Rough figures, taken from calculations and perturbed at random.

[approximate r²SCAN with HSE06 band edges] The hole barrier for TiPdGe on ZnO(0001) (remark: this method failed its lab check) is about 3.5 eV.
Note on the strontium–zirconium complex (SrLa–ZrLa) in hexagonal La2O3 (remark: the host may rearrange around Sr_La–Zr_La(+1)): transition level above valence band (+1/0) with approximate HSE06 is 0.93 eV.
The approximate r²SCAN number for the activation energy of diffusion of vacancy-mediated germanium diffusion on the tungsten sublattice in bcc W (Im-3m) is about 5.4 eV.
For Ima2 Ba2In2O5(100)/P4_2/mnm GeO2(110), the conduction offset (film less substrate) expected from approximate r²SCAN+rVV10 with HSE06 band edges is 1.35 eV.
